# Approximate values from a learned model (not simulated directly)

- orthorhombic GeAsSe [Pnna, No. 52], Na_i: an ML model of the study of a defect (r²SCAN+rVV10, against HSE06's band edges) (remark: further charges may be stable) defect formation energy E_f (EF at midgap, most favorable chemical potentials) 0.81 eV
- tetragonal ZrSrO3 [I4/mcm, No. 140], Ni_Zr, under the most favorable growth conditions for the defect: ML-r²SCAN with HSE06 band edges (remark: further charges may be stable) defect formation energy E^f for a mid-gap Fermi level 0.25 eV
- monoclinic GeSi2S3 [C2/m, No. 12], F_S, under the most favorable growth conditions for the defect: ML-r²SCAN+rVV10 with HSE06 band edges (remark: further charges may be stable) defect formation energy E^f for a mid-gap Fermi level 1.43 eV
- MgP2O6 [C2/c], Sm on Mg's site, in the growth that favours it most: ML-r²SCAN with HSE06 band edges (remark: further charges may be stable) defect formation energy E^f for a mid-gap Fermi level 1.56 eV